At the ML-r2SCAN level, Ba3Bi2As2S8O4 (Fddd) (at 300 K) shows an isotopically pure lattice thermal conductivity of 0.6 W/(m K).
According to an ML model of the study of a defect (r2SCAN+rVV10, against HSE06's band edges), interstitial H in SiSeS (P21/c) (remark: further charges may be stable) has a defect's formation energy in mid-gap, under the growth that favours it of 1.8 eV.
According to ML-r2SCAN, the (001) RbPd2Ge2 surface (I4/mmm) has a work function of 1.3 eV.
According to ML-r2SCAN, Ba3LaY2IO11 (P21/c) has a mean linear thermal expansion at 300 K of 8 ppm/K.
At the ML-r2SCAN level, vanadyl phosphate (C2) (temperature: 300) shows a mean lattice thermal conductivity with one isotope of each element at 300 K by the Boltzmann equation in r2SCAN of 6 W/(m K).
At the ML-HSE06 level, Ag3SbS4 (I-42m) shows an estimated band gap of 1.1 eV.
According to ML-r2SCAN, K4Zr(NO2)6 (R-3) (remark: without LO-TO splitting) has a highest zone-center phonon of 1422 cm-1.
At the ML-r2SCAN level, the (001) CuPtSe4 surface (P1) shows a work function of 5.2 eV.
At the ML-r2SCAN+rVV10 with HSE06 band edges level, R-3m LiPb(11-20) on P63mc BeO(10-10) (remark: this method failed a lab check) shows an electron barrier of 4.6 eV.
According to ML-r2SCAN, ZrRuSi on CdZnTe2(110) has an interface energy of 0.9 J/m².
At the ML-r2SCAN+rVV10 level, a bilayer of CoNiS4 (remark: this method failed a lab check) shows a work of separation of 0.79 J/m².
At the ML-r2SCAN level, the (100) Mg3HfO5 surface (Pmn21) shows a surface energy of 1.2 J/m2.